Machine-learning estimates (not first-principles results)

ML-r2SCAN meta-GGA run on Mn3Zn8Cr (Fd-3m, cubic), (331) surface plane finished: specific surface energy = 1.4 J/m^2
ML-PBEsol + spin-orbit coupling run on Co2Cu2Ni4Pt6W (P-4m2, tetragonal) finished: ρ(300 K) = 23 uOhm cm
ML-r2SCAN with HSE06 band edges run on CdSe(000-1)/VPd3 interface (remark: this method failed a lab check) finished: Schottky barrier to the conduction band = 0.2 eV
ML-r2SCAN+U run on BaLaInO4 (P21/c, monoclinic), (100) surface plane finished: ionization potential (IP) = 4.9 eV
ML-r2SCAN meta-GGA run on Mo2Co3Ni (R-3m, rhombohedral) finished: estimated band gap E_g = 0.0 eV
ML-r2SCAN+rVV10 with HSE06 band edges run on Pmc21 AlInN2(100) [wurtzite (11-20)]/C2/m Y2Si2O7(010) heterojunction finished: valence band offset ΔE_v (positive if lower in the substrate) = 2.1 eV
ML-r2SCAN+rVV10 with HSE06 band edges run on Pnma GdGaO3(100)/P4/nmm LaSF(001) heterojunction (remark: 4f levels left out) finished: valence band offset ΔE_v (positive if lower in the substrate) = -1.6 eV
ML-HSE06 + spin-orbit coupling run on junction between AlP and In0.3125Al0.5625Ga0.125P, (001) orientation, at the in-plane lattice constant of In0.25Al0.75As (remark: this method failed a lab check) finished: conduction band offset ΔE_c (positive if lower in the first layer) = 0.3 eV
ML-r2SCAN meta-GGA run on amorphous Si44Ta38B18 oxide (remark: a learned potential made the glass) finished: static relative permittivity = 8
ML-r2SCAN+U run on KCoF3 (Cmcm, orthorhombic), (010) surface plane, from the bulk band edges finished: ionization potential (IP) = 4.7 eV
ML-HSE06 + spin-orbit coupling run on In0.125Ga0.875As/Si0.65625Ge0.34375 on Si(001) (remark: this method failed a lab check) finished: valence band offset ΔE_v (positive if lower in the second layer) = 0.2 eV
ML-r2SCAN+U run on Zn3BeAl8O16 (I-42d) finished: incompressibility = 211 GPa
ML-r2SCAN+rVV10 run on amorphous C52H48 at 2.547 g/cm³ (remark: a learned potential made the glass) finished: modulus of elasticity = 443 GPa
ML-r2SCAN+rVV10 run on MgGaTe2 (P-3m1, trigonal) finished: G-modulus = 19 GPa
ML-r2SCAN with HSE06 band edges run on CuNb3O8 (P21/c, monoclinic), carbon-on-oxygen substitution, at the allowed chemical potentials that minimize its formation energy (remark: further charges may be stable) finished: defect formation energy with E_F halfway between the VBM and CBM = 6.2 eV
ML-DFT-LDA run on TiPtAl2 (Fm-3m, cubic) finished: incompressibility = 173 GPa
ML-HSE06 hybrid DFT run on GeWMo2O8 (Cmc21, orthorhombic) finished: estimated band gap E_g = 1.7 eV
ML-G0W0 with spin-orbit coupling run on AgAl3 (Pmmn, orthorhombic) finished: estimated band gap E_g = 0.8 eV
ML-r2SCAN+rVV10 with HSE06 band edges run on I4/m Ba2CaWO6(112)/P63/mmc WSe2(0001) heterojunction, coincidence cell 2 finished: valence band offset ΔE_v (positive if lower in the substrate) = -2.0 eV
ML-r2SCAN+U+rVV10 run on TlFeAlRhO5 (Cmc21) finished: G-modulus = 34 GPa
ML-r2SCAN with HSE06 band edges run on SrAl2S4 (Fddd, orthorhombic), nitrogen-on-sulfur substitution (remark: further charges may be stable) finished: (0/−) CTL above the VBM = 1.4 eV
ML-r2SCAN meta-GGA run on Na5AuO2Se (P4/mmm, tetragonal), (101) surface plane finished: ionization potential (IP) = 3.0 eV
ML-r2SCAN meta-GGA run on Ca2CuReN4 (P21/m) finished: effective mass of electrons = 1.0 mₑ
ML-HSE06 + spin-orbit coupling run on Hg0.5625Zn0.4375S0.6875Te0.3125/In0.25Al0.75As on InP(001) (remark: this method failed a lab check) finished: conduction band offset ΔE_c (positive if lower in the first layer) = 1.1 eV
ML-HSE06 hybrid DFT run on Ca2Bi2O2Te3 (C2/m, monoclinic) finished: electronic part of the relative permittivity (ε_el) = 12
ML-r2SCAN+rVV10 with HSE06 band edges run on ML MoS2 supported on Ru(10-10) (remark: this method failed a lab check) finished: Schottky barrier to the conduction band = 0.8 eV
ML-r2SCAN meta-GGA run on SrCu3TeO7 (Pnma) finished: effective mass of electrons = 4 mₑ
ML-r2SCAN meta-GGA run on melt-quenched amorphous HfO2-TiO2-SiO2-La2O3 (molar ratio 55.4:30.8:11.3:2.6) (remark: a learned potential made the glass) finished: static relative permittivity = 19
an ML model of a dielectric-dependent hybrid + spin-orbit coupling run on β-Al0.25In0.5Ga1.25O3/β-Al1.5In0.25Ga0.25O3 on β-Al1.5In0.5O3(010) (remark: this method failed a lab check) finished: valence band offset ΔE_v (positive if lower in the second layer) = 0.4 eV
ML-RPBE run on UReB3 (P63/mmc, hexagonal), (11-20) surface plane finished: ΔE_CO* (RPBE) = -1.8 eV
ML-r2SCAN meta-GGA run on Hf4Zr14Sc3C17 (Imm2, orthorhombic) finished: G-modulus = 143 GPa
ML-r2SCAN+rVV10 run on C24H31AuN4O16 (P-1) finished: effective mass of electrons = 10 mₑ